compound, space group, method, hole effective mass mh* [m_0]
Ba4AgAuO6, No. 63, ML-r²SCAN, 1.33
K3TaO4, No. 139, ML-r2SCAN+rVV10, 3.04
Mg3PuO6, No. 148, ML-r²SCAN, 11.9
WP5N15, P21/m, ML-r2SCAN+U+rVV10, 3.7
Dy2WO6, No. 15, ML-r²SCAN, 2.39
Hg2H6C4N2O3, No. 2, ML-r2SCAN+rVV10, 1.71
Cu(N2)(PF6), No. 198, ML-r2SCAN+rVV10, 43
Li2Cr3NbS8, No. 17, ML-r²SCAN, 2.00
C13H13NO6, No. 2, ML-r2SCAN+rVV10, 9.8
Gd6Se4S2O27, P-1, ML-r²SCAN, 18.1
SrPaMoO6, No. 163, ML-r²SCAN, 7.8
Sn(SCN)F, Pnma, ML-r2SCAN+rVV10, 1.12
Mg2SiSe4, I-42m, ML-r²SCAN, 1.63
La4InPb3SeI5, No. 164, ML-r2SCAN+rVV10, 0.64
MgFeMo4F21, No. 36, ML-r2SCAN+U, 19.1
Ca2ZnP2, No. 36, ML-r²SCAN, 0.52
C13H13F2SO, No. 4, ML-r2SCAN+rVV10, 9.9
As2H4Se2O4, No. 2, ML-r2SCAN+rVV10, 1.38
P11H17CdCl2B3, No. 2, ML-r2SCAN+rVV10, 5.4
C8H7Bi3O3Se, No. 2, ML-r2SCAN+rVV10, 1.80
NaLiTcBr6, P-31c, ML-r2SCAN+rVV10, 4.5
PdGa2I8, No. 12, ML-r2SCAN+rVV10, 2.48
RbLiSeO3, No. 12, ML-r²SCAN, 5.2
Rb4NaCa4AcBr10Cl6, No. 225, ML-r2SCAN+rVV10, 3.12
AuF2 (gold difluoride), No. 71, ML-r2SCAN+rVV10, 2.20
Ca3CrN4, Pnma, ML-r²SCAN, 2.12
Mg4Al3Ge8RuO24, No. 4, ML-r2SCAN+U, 19.5
Ba3Ca3MgZrSO8, No. 2, ML-r2SCAN+rVV10, 2.05
MnGeS3, No. 2, ML-r2SCAN+rVV10, 2.39
Ba2Al2Se5, No. 41, ML-r2SCAN+rVV10, 1.52
SrSc2TiS6, No. 19, ML-r²SCAN, 0.90
ordered Zn3In4Te9.5Se0.5, No. 5, ML-r2SCAN+rVV10, 0.86